Machine-learning estimates, not calculations

At the ML-estimated r2SCAN+rVV10 level, I-42m V3S(101) on P6/mmm SrPd5(11-21) shows a work of separation of 3.74 J/m².

At the ML-estimated r2SCAN+rVV10 level, Cr(110) on C(110) (diamond structure) (remark: this method failed its lab check) shows a work of separation of 5.85 J/m².

At the ML-estimated r2SCAN+rVV10 level, I41/a CaMoO4(112) on P63mc CdSe(10-10) shows a work of separation of 0.62 J/m².

At the ML-estimated r2SCAN+rVV10 level, a film of CaSnF6(01-12) on SrSnO3(001) shows a work of separation of 1.2 J/m².

At the ML-estimated r2SCAN+rVV10 level, a film of Ta3B2(110) on RhSi(111) shows a work of separation of 4.77 J/m².

At the ML-estimated r2SCAN+rVV10 level, a film of Al(100) on NaN3(11-20) (remark: this method failed a lab check: work of separation) shows a work of separation of 0.37 J/m².

According to ML-estimated r2SCAN+rVV10, a film of Au(111) on ThOS(001) (remark: this method failed a lab check: work of separation) has a work of separation of 0.81 J/m².

At the ML-estimated r2SCAN+rVV10 level, P42/mnm MgF2(100) on P63/mmc LiO(10-12) shows a work of separation of 1.58 J/m².

According to ML-estimated r2SCAN+rVV10, a film of Sr2Nb5O9(001) on Pt2B(10-10) has a work of separation of 1.86 J/m².

At the ML-estimated r2SCAN+rVV10 level, a film of TaSi2(10-10) on TiNb3O6(10-11) (remark: this method failed a lab check: work of separation) shows a work of separation of 1.78 J/m².

At the ML-estimated r2SCAN+rVV10 level, a film of Mo2C(010) on Y2BiO2(001) shows a work of separation of 2.72 J/m².

According to ML-estimated r2SCAN+rVV10, a film of PrPt2(111) on VIr3(111) has a work of separation of 3.97 J/m².

At the ML-estimated r2SCAN+rVV10 level, a film of NdS(100) on Al(111) shows a work of separation of 1.25 J/m².

According to ML-estimated r2SCAN+rVV10, Fm-3m Co2MnSi(211) on Pm-3m PbTiO3(100) (remark: this method failed a lab check: work of separation) has a work of separation of 1.74 J/m².

At the ML-estimated r2SCAN+rVV10 level, a film of In(001) on GeS2(001) (remark: this method failed a lab check: work of separation) shows a work of separation of 0.3 J/m².

According to ML-estimated r2SCAN+rVV10, a film of Pt(111) on TlCl(100) (remark: this method failed a lab check: work of separation) has a work of separation of 0.82 J/m².

At the ML-estimated r2SCAN+rVV10 level, F-43m InP(110) on Fddd Ag2SO4(111) shows a work of separation of 0.98 J/m².

According to ML-estimated r2SCAN+rVV10, a film of W5Si3(100) on Zr9S2(001) has a work of separation of 4.19 J/m².

According to ML-estimated r2SCAN+rVV10, a film of cubic CuI(100) on Cu2CdGeTe4(001) has a work of separation of 0.77 J/m².

According to ML-estimated r2SCAN+rVV10, a film of Ti3Ge(110) on TaGe2(0001) has a work of separation of 3.41 J/m².

According to ML-estimated r2SCAN+rVV10, a film of La2Si2O7(011) on CdF2(110) has a work of separation of 1.32 J/m².

At the ML-estimated r2SCAN+rVV10 level, Sr(001)/Ta-terminated Ta2N(0001) (ε-Fe2N type) (remark: this method has passed no lab check, and failed one on pairs that react) shows a work of separation of 1.85 J/m².

At the ML-estimated r2SCAN+rVV10 level, a film of Pt2Ge3(100) on Ti2GaC(10-10) shows a work of separation of 2.4 J/m².

At the ML-estimated r2SCAN+rVV10 level, R-3m KSmS2(0001) on I4/mmm Ba2ZrO4(001) shows a work of separation of 0.36 J/m².